Estimates for ideal, clean interfaces

crystal, theory, remark, work of separation [J/m2]
orthorhombic YScO3(001)/cubic OsSi(110), ML-estimated r²SCAN+rVV10, -, 2.06
rhombohedral PtCoO2(0001)/hexagonal MnTe(0001), ML-estimated r²SCAN+rVV10, this method failed a lab check: work of separation, 2.98
hexagonal Sr(10-10)/trigonal Ta2N(11-2-1), ML-estimated r²SCAN+rVV10, -, 1.75
rhombohedral PtCoO2(0001)/orthorhombic Cu2SnTe3(010), ML-estimated r²SCAN+rVV10, -, 3.01
cubic Mo(110)/hexagonal ScB2(11-20), ML-estimated r²SCAN+rVV10, -, 4.33
orthorhombic Bi2Al4O9(010)/cubic Mg2Si(110), ML-estimated r²SCAN+rVV10, -, 0.68
tetragonal CuAl2(101)/rhombohedral CuRhO2(10-11), ML-estimated r²SCAN+rVV10, this method failed a lab check: work of separation, 3.06
tetragonal RuO2(110)/hexagonal AlB2(10-12), ML-estimated r²SCAN+rVV10, -, 4.22